Estimates, from a fitted model

For each compound: ML-estimated band gap [eV]; ML-estimated highest optical phonon frequency [meV]
Mn0.03Fe0.97O2: 1.3, 87.8
BiN: 0.41, 41.0
Ge0.09Pb0.91Te: 0.30, 5.27
BiSe6Cl6: 2.0, 43.2
Na0.37K0.63AsS2 (No. 9): 2.3, 49.8
Cu1.44Ag0.56ZnSnS4: 1.5, 44.7
Li0.64Zn0.36Ga0.5Ge1.5N3: 3.5, 105
MnCl4O12: 3.2, 146
AlCeV2O8: 2.1, 120
Li2CuGeSe4: 1.5, 46.1
Cs2MgSi3Se8: 2.9, 64.8
Cs3BAs2: 1.9, 113
SrCdSiSe3.94S0.06: 2.9, 54.4
GdBN2O8: 5.3, 204
RbH2(BrO3)3: 5.2, 175
Cs2Ga2S4O: 3.3, 85.9
Li2SiTeO6: 5.1, 108
NaYSe2: 3.2, 25.0
CsSnCl2.74Br0.26: 2.6, 18.0
GdFe0.15Cr2.85B4O12: 3.3, 164
LaHo3Te6: 0.71, 20.8
In3AlTe4: 0.57, 32.3
cesium zirconium iodide (Cs2ZrI6): 2.3, 22.9
NaSm2IrS6: 1.4, 45.7
TlSnSe2: 0.9, 22.7
RbBaB5O9: 4.3, 190
Br0.95Zr0.05 (Cmce): 2.0, 41.3
CsCoI4: 2.2, 25.5
Li2Eu6ZrO12: 3.1, 79.7
La4O4S3: 2.8, 61.2
Cs1.6Na0.4CdSn3Se8 (P212121): 2.0, 33.4
Fe0.15H15Cr0.85V2O14: 2.7, 360